At the ML-r2SCAN level, sodium calcium rhodium oxide (NaCa2RhO4) [Cmmm, orthorhombic] shows an isotopically pure average lattice thermal conductivity at 300 K (r2SCAN, BTE) of 15.3 W/m-K.
At the ML-r2SCAN level, Rb3InSb2Te4Se3 [C2/m, monoclinic] (temperature: 300) shows an isotopically pure average lattice thermal conductivity at 300 K (r2SCAN, BTE) of 0.37 W/m-K.
At the ML-r2SCAN level, barium tin sulfide (Ba2SnS4) [P21/m, monoclinic] (300 K) shows a lattice thermal conductivity κ_pure of isotopically pure material of 0.70 W/m-K.
According to ML-r²SCAN+rVV10, Ga2S2Se [Cc, monoclinic] (temperature: 300) has an isotopically pure average lattice thermal conductivity at 300 K (r2SCAN, BTE) of 6.3 W/m-K.